Surrogate-model predictions

Formula  Method  Remark  W_sep [J m-2]
hexagonal NbAu2(10-10) on a defect chalcopyrite ZnIn2Te4(100) substrate  ML-predicted r²SCAN+rVV10  this method failed a lab check: work of separation  1.88
Cr(110)/NaCl(110)  ML-predicted r²SCAN+rVV10  this method failed a lab check: a work of adhesion's change between two substrates  0.73
Pt(111) on VB(111) (CrB structure)  ML-predicted r²SCAN+rVV10  this method has passed no lab check, and failed one on pairs that react  4.87
orthorhombic IrGe(011) on a tetragonal HfO2(001) substrate  ML-predicted r²SCAN+rVV10  this method failed a lab check: work of separation  1.01
P-3m1 Ag2F(01-11) on R-3 Ba2BiSbO6(01-12)  ML-predicted r²SCAN+rVV10  this method failed a lab check: work of separation  0.96
R-3m GaGeTe(0001) on Pnma TcP3(100)  ML-predicted r²SCAN+rVV10  -  0.29
hexagonal YB2(11-20) on a rhombohedral CuGaO2(01-12) substrate  ML-predicted r²SCAN+rVV10  this method failed a lab check: work of separation  1.41
Tl(0001) on Pd-ended PdCoO2(0001) (delafossite structure)  ML-predicted r²SCAN+rVV10  this method has passed no lab check, and failed one on pairs that react  2.91
P6/mmm TaB2(0001) on Pm-3m TbMg(100)  ML-predicted r²SCAN+rVV10  -  3.91
P-3m1 Pd3P2S8(0001) on Cmc21 Ge2ON2(100)  ML-predicted r²SCAN+rVV10  -  1.15
tetragonal NbAs(103) on a hexagonal TlInS2(0001) substrate  ML-predicted r²SCAN+rVV10  this method failed a lab check: work of separation  0.53
Fm-3m ZrC(100) on P63/mmc NiSb(10-11)  ML-predicted r²SCAN+rVV10  -  2.26